These calculated values have been blurred a little, so none is exact.

Turning to a ScGe/AlGaN2(0001) Schottky contact (remark: this method failed its lab check), the approximate r²SCAN with HSE06 band edges E_c − E_F at the interface amounts to about 1.34 eV.
In the approximate HSE06 description of a carbon atom occupying an oxygen lattice site (C_{O}) in cassiterite (SnO2) (remark: C_O(+4) may not be converged; the host may rearrange around C_O(+4)), the metastable (5+/4+) thermodynamic transition level above the valence band edge is 0.94 eV.
For the fluorine-magnesium pair (F_{O}–Mg_{Ti}) in rutile TiO2 (remark: sensitive to the host's soft mode), we find the approximate r2SCAN lowest energy found at a separation of 3.49 Å relative to the nearest-neighbor pair (charge state -1) to be 0.53 eV.
The lowest site segregation energy ΔE_seg obtained with approximate r2SCAN for Tc-doped Ni at 650 K is about -0.45 eV.
The approximate r²SCAN (VASP, relaxed) prediction for the ΔΦ_Bn of In in a void of the film (site 1, with 7 Ge as neighbours) at a contact of amorphous Ti0.50Ge0.50 on Ge, sample 4 is -0.23 eV.
In this work, the pair binding energy (energy released on pairing) for neutral pair from neutral constituents for Hf on Al's site next to Ti on Al's site in wurtzite AlN (P63mc) at the approximate HSE06 level is 1.08 eV.
Note that the approximate r2SCAN monovacancy formation energy for V_{Mo}-mediated Ag_{Mo} diffusion in Mo is about 3.3 eV.
Using approximate r²SCAN+rVV10, we find that the separation work for TaC(100) grown on TaSi2(10-10) is 2.9 J/m^2.
In approximate r²SCAN with HSE06 band edges, the E_c − E_F at the interface associated with a ZrSi/AlSb(110) Schottky contact (remark: this method failed a lab check: a barrier's change between two contacts on one III–V crystal; this method failed a lab check: a barrier's change between two nitrides or other such compounds on Si or Ge) is about 0.83 eV.
Approximate HSE06 | interstitial copper at the interface of GaP grown on (001)-oriented silicon (1.69×10¹⁴ cm⁻²) | segregation energy E_seg from the GaP interior | -0.76 eV
For In0.375Al0.625As0.375Sb0.625/AlGaSb (Al fraction 0.125), coherently strained to (001)-oriented GaSb, the valence-band offset (In0.375Al0.625As0.375Sb0.625 minus Al0.125Ga0.875Sb) expected from approximate HSE06 + SOC is about -0.39 eV.
Based on approximate r2SCAN, the ideal work of separation with unrelaxed surfaces for crystalline MoTiC2 on amorphous HfO2 with 7 O/nm² between them (remark: a learned potential made the glass) is estimated at about 3.0 J/m^2.
Approximate r²SCAN+rVV10 with HSE06 band edges valence-band offset (GaS minus CdCl2) for a vertical CdCl2/GaS heterostructure of monolayers (remark: this method failed a lab check: barrier for holes): about 2.29 eV.
